Formula	Symmetry	Theory	Energy of formation [eV/atom]
monoclinic Cu2Cr3PS8	#5	ML-DFT (r2SCAN)	-0.7